# Machine-learning estimates for real and hypothetical materials

- amorphous Se54Ge46 oxynitride with 20% N: ML-r²SCAN+rVV10 (remark: a learned potential made the glass) density 4.2 g/cm³
- amorphous 90.7HfO2·5.5Al2O3·3.8Ta2O5: ML-r²SCAN+rVV10 (remark: a learned potential made the glass) density 9.0 g/cm³